Approximate values: calculated results with some random noise added.

Property: unrelaxed work of adhesion; system: monolayer phosphorene supported on PdBi2; approximate r2SCAN+rVV10 value: about 0.98 J/m^2.
In the approximate r2SCAN+rVV10 description of monolayer TiS3 supported on Ti (10-10) (remark: the sheet didn't stay whole), the unrelaxed work of adhesion is 9.5 J/m^2.
Property: unrelaxed W_sep; system: a crystalline Ti3ZrN4 gate electrode on amorphous ZrO2, with 4.5 O/nm² at the interface (remark: a learned potential made the glass); approximate r²SCAN value: about 4.6 J/m^2.
If approximate r²SCAN is used for a Ti3Mg gate electrode on amorphous ZrO2 (remark: a learned potential made the glass), the resulting unrelaxed W_sep is about 4.0 J/m^2.
Entry for monolayer GaS supported on Mo (110): approximate r2SCAN+rVV10 unrelaxed work of adhesion = 1.59 J/m^2.
Result for monolayer α-In2Se3 (tetrahedral In down) supported on TaN (110) (remark: the sheet didn't stay whole), approximate r2SCAN+rVV10 level, unrelaxed work of adhesion: 4.5 J/m^2.
Turning to an IrRh gate electrode on amorphous Al2O3 (remark: a learned potential made the glass), the approximate r²SCAN unrelaxed W_sep amounts to 2.04 J/m^2.
Within approximate r2SCAN+rVV10, the unrelaxed work of adhesion for monolayer h-BN supported on Ta (110) comes to 0.5 J/m^2.
In the approximate r2SCAN+rVV10 description of monolayer PdSe2 supported on TaC (100) (remark: the sheet didn't stay whole), the unrelaxed work of adhesion is 1.27 J/m^2.
In approximate r²SCAN, the unrelaxed W_sep associated with a crystalline WN gate electrode on amorphous Al2O3, with 7 O/nm² at the interface (remark: a learned potential made the glass) is 3.36 J/m^2.
The approximate r²SCAN data give the unrelaxed W_sep for Ir3Sc on amorphous HfSiO4 (remark: a learned potential made the glass) as 1.7 J/m^2.
We report the approximate r²SCAN unrelaxed W_sep for a largely disordered Zr3Lu gate electrode on amorphous ZrO2, with 7 O/nm² at the interface (remark: a learned potential made the glass) as about 4.10 J/m^2.
For monolayer HfS2 on Re(10-10) (remark: the sheet didn't stay whole), the approximate r2SCAN+rVV10 unrelaxed work of adhesion is about 2.31 J/m^2.
The table lists the approximate r²SCAN unrelaxed W_sep for an In3Ru gate electrode on amorphous SiO2 (remark: a learned potential made the glass) as 0.15 J/m^2.
At the approximate r2SCAN+rVV10 level, the unrelaxed work of adhesion for monolayer MoSSe (S side down) supported on TiC (100) is about 0.56 J/m^2.
The approximate r²SCAN result for the unrelaxed W_sep of a RuY gate electrode on amorphous HfSiO4 (remark: a learned potential made the glass) is 2.6 J/m^2.
